Estimated by a model fitted to DFT

{"compound": "ZrIr3(111) deposited on NbPd3(001)", "method": "ML-estimated r2SCAN+rVV10", "W_sep [J/m2]": 5.3}
{"compound": "CdTe(110) deposited on Cu2CdSnTe4(001)", "method": "ML-estimated r2SCAN+rVV10", "W_sep [J/m2]": 0.3}
{"compound": "NiB(010) deposited on Lu(10-10)", "method": "ML-estimated r2SCAN+rVV10", "W_sep [J/m2]": 3.7}
{"compound": "LaZn5(0001) deposited on NdCd(110)", "method": "ML-estimated r2SCAN+rVV10", "W_sep [J/m2]": 2.3}
{"compound": "Ni3Se2(01-12) deposited on TiB2(10-11)", "method": "ML-estimated r2SCAN+rVV10", "W_sep [J/m2]": 2}
{"compound": "Pt2Si3(0001) deposited on Sb2Te3(0001)", "method": "ML-estimated r2SCAN+rVV10", "remark": "this method failed a lab check: work of separation", "W_sep [J/m2]": 0.8}
{"compound": "TiAl3(101) deposited on Pt3Si(110)", "method": "ML-estimated r2SCAN+rVV10", "W_sep [J/m2]": 4.1}
{"compound": "BaF2(111) deposited on MgTe(10-10)", "method": "ML-estimated r2SCAN+rVV10", "W_sep [J/m2]": 0.8}
{"compound": "TiN(001)/SrF2(111) interface", "method": "ML-estimated r2SCAN+rVV10", "remark": "this method failed a lab check: a work of adhesion's change between two substrates", "W_sep [J/m2]": 0.5}
{"compound": "Ni(110) deposited on Ba4Sb2O(001)", "method": "ML-estimated r2SCAN+rVV10", "remark": "this method failed a lab check: work of separation", "W_sep [J/m2]": 1.8}
{"compound": "P21/m ZrTe3(001) on Pnma SrHfO3(001)", "method": "ML-estimated r2SCAN+rVV10", "remark": "this method failed a lab check: work of separation", "W_sep [J/m2]": 0.4}
{"compound": "BaPdS2(110) deposited on Au2O3(100)", "method": "ML-estimated r2SCAN+rVV10", "W_sep [J/m2]": 1.6}